A fitted model's guesses for real and hypothetical materials (not calculations).

a-HfO2 with a crystalline HfV overlayer by ML-r2SCAN (remark: a learned potential made the glass) -> unrelaxed W_sep 4.0 J/m2
a-Al2O3 with an YHf overlayer by ML-r2SCAN (remark: a learned potential made the glass) -> unrelaxed W_sep 3.7 J/m2